amorphous Al2O3 with a V3W metal gate / ML-r2SCAN (remark: a learned potential made the glass; this method failed a lab check) / effective work function (EWF): 3.9 eV
amorphous HfO2 with a crystalline Mo3WC4 metal gate / ML-r2SCAN (remark: a learned potential made the glass; this method failed a lab check) / effective work function (EWF): 4.3 eV
crystalline TaHf on amorphous HfO2 / ML-r2SCAN (remark: a learned potential made the glass; this method failed a lab check) / effective work function (EWF): 3.6 eV
amorphous ZrO2 with a CaRe metal gate / ML-r2SCAN (remark: a learned potential made the glass; this method failed a lab check) / effective work function (EWF): 3.5 eV
amorphous HfO2 with a Co3Ru metal gate, interfacial oxygen 2 nm⁻² / ML-r2SCAN (remark: a learned potential made the glass; this method failed a lab check) / effective work function (EWF): 4.6 eV
amorphous HfSiO4 with a Co3Ag metal gate / ML-r2SCAN (remark: a learned potential made the glass; this method failed a lab check) / effective work function (EWF): 4.2 eV
amorphous Al2O3 with a crystalline HfZr metal gate / ML-r2SCAN (remark: a learned potential made the glass; this method failed a lab check) / effective work function (EWF): 3.6 eV
amorphous HfO2 with a Be3Fe metal gate / ML-r2SCAN (remark: a learned potential made the glass; this method failed a lab check) / effective work function (EWF): 3.6 eV
amorphous HfO2 with a crystalline Hf3ZrN4 metal gate / ML-r2SCAN (remark: a learned potential made the glass; this method failed a lab check) / effective work function (EWF): 3.4 eV
Os3Ru on amorphous Al2O3 / ML-r2SCAN (remark: a learned potential made the glass; this method failed a lab check) / effective work function (EWF): 4.6 eV
amorphous HfO2 with an Au3Zn metal gate / ML-r2SCAN (remark: a learned potential made the glass; this method failed a lab check) / effective work function (EWF): 4.3 eV
amorphous Al2O3 with an AuRh metal gate / ML-r2SCAN (remark: a learned potential made the glass; this method failed a lab check) / effective work function (EWF): 5.0 eV
amorphous ZrO2 with a largely disordered PtY metal gate / ML-r2SCAN (remark: a learned potential made the glass; this method failed a lab check) / effective work function (EWF): 3.5 eV
amorphous ZrO2 with a Hf3Ir metal gate / ML-r2SCAN (remark: a learned potential made the glass; this method failed a lab check) / effective work function (EWF): 3.7 eV
amorphous ZrO2 with a SnCo metal gate / ML-r2SCAN (remark: a learned potential made the glass; this method failed a lab check) / effective work function (EWF): 4.3 eV
amorphous HfO2 with a largely disordered Cr3Ca metal gate, interfacial oxygen 4.5 nm⁻² / ML-r2SCAN (remark: a learned potential made the glass; this method failed a lab check) / effective work function (EWF): 3.5 eV
amorphous Al2O3 with a crystalline Ru3Nb metal gate / ML-r2SCAN (remark: a learned potential made the glass; this method failed a lab check) / effective work function (EWF): 4.5 eV
AuPt on amorphous HfSiO4 with 2 O/nm² between them / ML-r2SCAN (remark: a learned potential made the glass; this method failed a lab check) / effective work function (EWF): 5.9 eV
amorphous HfO2 with a crystalline MoOs metal gate, interfacial oxygen 4.5 nm⁻² / ML-r2SCAN (remark: a learned potential made the glass; this method failed a lab check) / effective work function (EWF): 4.7 eV
amorphous SiO2 with a crystalline Ir3Tc metal gate / ML-r2SCAN (remark: a learned potential made the glass; this method failed a lab check) / effective work function (EWF): 5.0 eV
amorphous SiO2 with a Pd3Ni metal gate / ML-r2SCAN (remark: a learned potential made the glass; this method failed a lab check) / effective work function (EWF): 4.7 eV
amorphous ZrO2 with a HfMn metal gate, interfacial oxygen 7 nm⁻² / ML-r2SCAN (remark: a learned potential made the glass; this method failed a lab check) / effective work function (EWF): 3.7 eV
HfBi on amorphous ZrO2 with 7 O/nm² between them / ML-r2SCAN (remark: a learned potential made the glass; this method failed a lab check) / effective work function (EWF): 3.8 eV
largely disordered Zn3Ca on amorphous HfSiO4 / ML-r2SCAN (remark: a learned potential made the glass; this method failed a lab check) / effective work function (EWF): 3.7 eV
amorphous ZrO2 with a crystalline MoAlC2 metal gate, interfacial oxygen 7 nm⁻² / ML-r2SCAN (remark: a learned potential made the glass; this method failed a lab check) / effective work function (EWF): 4.1 eV
amorphous ZrO2 with a crystalline Ta3Pt metal gate / ML-r2SCAN (remark: a learned potential made the glass; this method failed a lab check) / effective work function (EWF): 3.8 eV
amorphous Al2O3 with a crystalline ScMgN2 metal gate, interfacial oxygen 7 nm⁻² / ML-r2SCAN (remark: a learned potential made the glass; this method failed a lab check) / effective work function (EWF): 4.8 eV
amorphous ZrO2 with an AuHf metal gate / ML-r2SCAN (remark: a learned potential made the glass; this method failed a lab check) / effective work function (EWF): 3.7 eV
Os3Hf on amorphous Al2O3 with 2 O/nm² between them / ML-r2SCAN (remark: a learned potential made the glass; this method failed a lab check) / effective work function (EWF): 4.3 eV
amorphous ZrO2 with a crystalline Mo3Pd metal gate / ML-r2SCAN (remark: a learned potential made the glass; this method failed a lab check) / effective work function (EWF): 4.1 eV
amorphous SiO2 with a crystalline MoOs metal gate / ML-r2SCAN (remark: a learned potential made the glass; this method failed a lab check) / effective work function (EWF): 4.4 eV
amorphous Al2O3 with a BiTi metal gate / ML-r2SCAN (remark: a learned potential made the glass; this method failed a lab check) / effective work function (EWF): 4.1 eV